Estimates, from a fitted model

# ML-estimated atomic volume [Å³]; ML-estimated thermal expansion coefficient [ppm/K]; ML-estimated highest phonon frequency [cm^-1]; ML-estimated bulk modulus [GPa]; ML-estimated melting temperature T_m [K]
Mn3CO2(BO3)2 | 10.29, 12, 1735, 108, 1387
Ba0.51Sr0.49MoO4 | 15.47, 12, 899, 62, 1703
H6GeO4(SO4) | 9.45, 22, 3337, 30.4, 535
Ge0.93Sb0.07S2 | 24.9, 11, 452, 20.8, 1023
Tc2Fe3 | 12.64, 9, 293, 219, 1704
BaV2S0.01O1.99F8 | 13.95, 19, 1004, 28.7, 680
Tl0.85Bi0.15 | 29.4, 27, 90.1, 32.6, 497
Ti4CdCu2.25Ni0.75O12 | 10.05, 9, 746, 211, 1699
CsPr5C2Cl10 | 27.1, 20, 569, 34.4, 1149
Ni2SbH4CS3N | 14.11, 19, 2513, 25.9, 757
Mg(GdTe2)2 | 33.6, 10, 212, 41.3, 1536
La2Co6Te6H4O23 | 13.16, 15, 1377, 56, 1095
CsSe2I3O12 (P-3m1) | 16.96, 30, 855, 25.3, 687
Mg6H2Ru3F12 | 11.36, 14, 1020, 88, 1281
Cs3Ga11H9C3 | 17.28, 22, 2011, 30.3, 700
SiNi4 | 10.75, 13, 363, 206, 1494
NbCd7 | 20.7, 20, 191, 75, 983
CsMo6I11 | 35.0, 26, 264, 16.0, 877
CsGdTe4 | 37.1, 22, 190, 27.7, 1249
Li18Zn3Co2Ge7 | 15.20, 24, 443, 44.9, 963
ErAu2I6Br15 | 36.3, 33, 260, 9.9, 470
ZnH6Hf4S4Se2 | 15.57, 12, 1387, 57, 1327
Mg2SnTe4 | 32.2, 12, 262, 27.3, 1053
Cs2NaYbH6 | 18.96, 27, 1260, 17.4, 795
CsNa2N17 | 15.39, 35, 2251, 19.0, 488
Y3Pd2 | 24.3, 14, 165, 71, 1332
Zn4OF6 | 11.38, 12, 633, 106, 1299
Rb2LiEuVS5 | 25.6, 20, 469, 28.7, 1201
LuCrPt9O14 | 11.82, 5.8, 706, 230, 1631
CrTiF6 | 13.87, 16, 631, 24.2, 1203
CsVP3HS10 | 23.8, 18, 1108, 16.5, 816
MnEu2CuSO3 | 14.55, 12, 480, 109, 1674